Bi₂SiO₅ (110) [Cmc2₁] on BaZnO₂ (011̄2) [P3₁21] was studied in ML-r2SCAN+rVV10 with HSE06 band edges, where its hole barrier from Bi₂SiO₅ into BaZnO₂ equals -0.49 eV.
SrF₂ (111) [Fm3̄m] on Ta₂O₅ (110) [C2/c] was studied in ML-r2SCAN+rVV10 with HSE06 band edges, where its hole barrier from SrF₂ into Ta₂O₅ equals -2.69 eV.
Within ML-r2SCAN+rVV10 with HSE06 band edges, MgCl₂ (0001) [P3̄m1] on GaGeTe (0001) [R3̄m], coincidence cell 2 is found to have a hole barrier from MgCl₂ into GaGeTe of -4.34 eV.
Within ML-r2SCAN+rVV10 with HSE06 band edges, MgSe (100) [Fm3̄m] on Ca₄Sb₂O (001) [I4/mmm] is found to have a hole barrier from MgSe into Ca₄Sb₂O of -1.41 eV.
Within ML-r2SCAN+rVV10 with HSE06 band edges, CuGaSe₂ (101) [I4̄2d] on CuBSe₂ (101) [I4̄2d] is found to have a hole barrier from CuGaSe₂ into CuBSe₂ of -0.18 eV.
I4/mmm Ca4As2O(001) on I4/mmm Sm2O2Te(103) was studied in ML-r2SCAN+rVV10 with HSE06 band edges (remark: 4f levels left out), where its hole barrier from Ca₄As₂O into Sm₂O₂Te equals 0.37 eV.
Within ML-r2SCAN+rVV10 with HSE06 band edges, MgGeP₂ (001) [I4̄2d] on WSe₂ (0001) [P6₃/mmc], coincidence cell 2 is found to have a hole barrier from MgGeP₂ into WSe₂ of -0.35 eV.
Within ML-r2SCAN+rVV10 with HSE06 band edges, CdZnTe₂ (112) [P4̄m2] [zincblende (110)] on TlSe (211) [I4/mcm] is found to have a hole barrier from CdZnTe₂ into TlSe of -0.08 eV.
BaSiO₃ (001) [P2₁2₁2₁] on Si₂N₂O (110) [Cmc2₁], coincidence cell 2 was studied in ML-r2SCAN+rVV10 with HSE06 band edges, where its hole barrier from BaSiO₃ into Si₂N₂O equals -1.03 eV.
NaYS₂ (101̄4) [R3̄m] on SnO₂ (100) [P4₂/mnm] was studied in ML-r2SCAN+rVV10 with HSE06 band edges, where its hole barrier from NaYS₂ into SnO₂ equals 2.31 eV.
Within ML-r2SCAN+rVV10 with HSE06 band edges, Fm-3m Rb2Te(111) on P63/mmc Na3P(0001), fit 3 is found to have a hole barrier from Rb₂Te into Na₃P of -1.03 eV.
InGaZnO₄ (112̄0) [R3m] on TlBiS₂ (011̄2) [R3̄m] was studied in ML-r2SCAN+rVV10 with HSE06 band edges, where its hole barrier from InGaZnO₄ into TlBiS₂ equals -2.13 eV.
Within ML-r2SCAN+rVV10 with HSE06 band edges, Pnma LaScO3(111) on I4/mmm KrF2(112), fit 2 is found to have a hole barrier from LaScO₃ into KrF₂ of 1.35 eV.
Fd-3m Ge(100) on I4/mmm Sr2TiO4(001) was studied in ML-r2SCAN+rVV10 with HSE06 band edges, where its hole barrier from Ge into Sr₂TiO₄ equals 3.60 eV.
Within ML-r2SCAN+rVV10 with HSE06 band edges, NaBr (100) [Fm3̄m] on CeO₂ (110) [Fm3̄m] is found to have a hole barrier from NaBr into CeO₂ of 0.35 eV.
Within ML-r2SCAN+rVV10 with HSE06 band edges, SrGeTeO₆ (112̄0) [P312] on ZnSiAs₂ (101) [I4̄2d] is found to have a hole barrier from SrGeTeO₆ into ZnSiAs₂ of -3.49 eV.
Within ML-r2SCAN+rVV10 with HSE06 band edges, SrZnF₄ (001) [I4₁/a] on LiF (100) [Fm3̄m], coincidence cell 2 is found to have a hole barrier from SrZnF₄ into LiF of -0.25 eV.
Within ML-r2SCAN+rVV10 with HSE06 band edges, I41/amd TbAsO4(100) on Pm-3m KZnF3(100), fit 3 (remark: 4f levels left out) is found to have a hole barrier from TbAsO₄ into KZnF₃ of 0.29 eV.
PbF₂ (110) [Fm3̄m] on Bi₂In₄S₉ (001) [P2₁/m] was studied in ML-r2SCAN+rVV10 with HSE06 band edges, where its hole barrier from PbF₂ into Bi₂In₄S₉ equals -1.67 eV.
Within ML-r2SCAN+rVV10 with HSE06 band edges, Sr₄P₂O (001) [I4/mmm] on AlNbO₄ (110) [C2/m] is found to have a hole barrier from Sr₄P₂O into AlNbO₄ of 3.56 eV.
Al₂O₃ (100) [C2/m] on Ba₂PdF₆ (100) [Cmce], coincidence cell 2 was studied in ML-r2SCAN+rVV10 with HSE06 band edges, where its hole barrier from Al₂O₃ into Ba₂PdF₆ equals 0.42 eV.
Within ML-r2SCAN+rVV10 with HSE06 band edges, Fm-3m MgO(100) on Fm-3m HgF2(110) is found to have a hole barrier from MgO into HgF₂ of 1.30 eV.
Within ML-r2SCAN+rVV10 with HSE06 band edges, CdBr₂ (0001) [P6₃mc] [4H polytype] on WSe₂ (0001) [P6₃/mmc] is found to have a hole barrier from CdBr₂ into WSe₂ of -2.78 eV.
Within ML-r2SCAN+rVV10 with HSE06 band edges, Rb₂Te (110) [Fm3̄m] on SrO (100) [Fm3̄m] is found to have a hole barrier from Rb₂Te into SrO of 0.90 eV.
Within ML-r2SCAN+rVV10 with HSE06 band edges, R-3m KErTe2(10-14) on Fd-3m Ge(110), fit 2 (remark: 4f levels left out) is found to have a hole barrier from KErTe₂ into Ge of -0.88 eV.
Within ML-r2SCAN+rVV10 with HSE06 band edges, ZnSiAs₂ (110) [I4̄2d] on LaAlO₃ (110) [Pm3̄m] is found to have a hole barrier from ZnSiAs₂ into LaAlO₃ of 3.85 eV.
Within ML-r2SCAN+rVV10 with HSE06 band edges, BaF₂ (111) [Fm3̄m] on Ba₂NF (101̄4) [R3̄m] is found to have a hole barrier from BaF₂ into Ba₂NF of -5.90 eV.
Within ML-r2SCAN+rVV10 with HSE06 band edges, InSe (0001) [P6̄m2] on ZnS (0001)A [P6₃mc] [4H polytype] is found to have a hole barrier from InSe into ZnS of 1.43 eV.
P-1 HfZrO4(110) [baddeleyite (110)] on Pnma YCrO3(110) was studied in ML-r2SCAN+rVV10 with HSE06 band edges, where its hole barrier from HfZrO₄ into YCrO₃ equals -0.79 eV.
RuP₂ (001) [Pnnm] on SnF₃ (111) [Fm3̄m] was studied in ML-r2SCAN+rVV10 with HSE06 band edges, where its hole barrier from RuP₂ into SnF₃ equals 2.09 eV.
Within ML-r2SCAN+rVV10 with HSE06 band edges, ZnS (110) [F4̄3m] on CuGaSe₂ (101) [I4̄2d] is found to have a hole barrier from ZnS into CuGaSe₂ of -1.20 eV.
Within ML-r2SCAN+rVV10 with HSE06 band edges, I-42m Cu2CdSnTe4(101) on Pbam Bi2Al4O9(001), fit 3 is found to have a hole barrier from Cu₂CdSnTe₄ into Bi₂Al₄O₉ of 2.05 eV.